Compound	Space group	Functional	Remark	Result
Pt1 Sn2	Pnnm	ML-r2SCAN	-	C$_{abs}$/V of a small sphere in water (700–1350 nm) 7.11 μm²/μm³
NaAg2Bi3Te6	C2/m	ML-r2SCAN shifted to the HSE06 gap	-	η$_{max}$ of an ideal 0.5 μm thick solar cell (direct transitions only) 14.6 %
F1 K1 O2	C222$_1$	ML-r2SCAN and HSE06	-	maximum longitudinal piezoelectric coefficient e$_{33}$* 0.07 C m⁻²
tetragonal Ca$_4$Sb$_2$O(001) deposited on half-Heusler YPtSb(100)	-	ML-r2SCAN+rVV10	-	interfacial dipole -0.91 eV
Co10 Ir1 Sc13 Sn7	P31m	ML-r2SCAN	-	bulk resistivity × electron mean free path 40.8 ×10⁻¹⁶ Ω m²
Ga1 Ge2 Si1	I$\bar{4}$2d	ML-r2SCAN	-	ε″ (interband, 1.5 eV) 5.92
Sr4Zn3Ni6O13	P31c	ML-r2SCAN+U	-	energy of the lowest non-ferromagnetic order relative to the ferromagnetic state -36 meV per magnetic atom
Na(110)/β-NaFeO2-type LiGaO$_2$(100)	-	ML-r2SCAN+rVV10	this method failed a lab check	adhesion work (no more than twice the surface energy of the metal) 0.56 J m-2
Ge4 Li3 Si1 Y2	Pm	ML-r2SCAN	-	largest principal plasma frequency 4.76 eV
(110) Ge1 Mg1 O3 surface	P2$_1$/c	ML-r2SCAN	-	direction-averaged surface stress (tensile positive) 1.35 N/m
Ag1 Rb2 Se4 Ta1	Pm$\bar{3}$m	ML-r2SCAN+rVV10	-	formation energy per atom including spin-orbit coupling -1.02 eV atom⁻¹
Hf1 Nb2 S7	C2/c	ML-r2SCAN	-	cohesive energy E$_c$ 5.29 eV atom⁻¹
Bi8 In4 Mg1 Sr2	Cmcm	ML-r2SCAN+rVV10	-	ε″ (interband, 2 eV) 24.8
Au2 Ge1 S4 Sr1	I222	ML-r2SCAN	-	energy separation to the next conduction band 1.74 eV
Ni20 Si6 U3	Fm$\bar{3}$m	ML-r2SCAN	-	C$_{abs}$/V of a small sphere in water (400–700 nm) 15.0 μm²/μm³
NaCeGeSe5	Pm	ML-r2SCAN+rVV10 shifted to the HSE06 gap	-	refractive index at a wavelength of 589 nm 2.74
tetragonal FePt(001)/trigonal SiO$_2$(01$\bar{1}$1) interface	-	ML-r2SCAN+rVV10 with HSE06 band edges	this method failed a lab check	p-type SBH 4.72 eV
Ca2 N1 Na5	R$\bar{3}$m	ML-r2SCAN+rVV10	-	electronic density of states N(E$_F$) with SO coupling 0.365 per eV per atom
Cl2 H5 N1 O1 Si6	P2$_1$/c	ML-r2SCAN+rVV10 shifted to the HSE06 gap	-	birefringence Δn at long wavelengths 0.149
orthorhombic Bi$_2$TeO$_6$(010) deposited on rhombohedral Sb(0001), fit 2	-	ML-r2SCAN+rVV10	-	minimum distance across the interface d$_{min}$ 2.11 angstrom
B2 Ba1 Te4	Cc	ML-r2SCAN	-	square of the largest thickness-shear coupling factor k 13.1 %
Ba1 C2 Cd1 O6	Pmc2$_1$	ML-r2SCAN	-	upper limit of the phonon spectrum 1589 cm^-1
B4 Ir1 Tb1	P4/ncc	ML-r2SCAN	-	θ$_{Debye}$ 572 K
Mg5Ag4Ge	Cm	ML-r2SCAN	-	elastic tensor component C$_{12}$ 51 GPa